Estimates for ideal, clean interfaces

bcc W(100) deposited on Sb<sub>2</sub>Te<sub>3</sub>(0001) / ML-predicted r2SCAN+rVV10 (remark: this method failed a lab check: work of separation) / work per unit area to separate the interface into two free surfaces 2.7 J/m²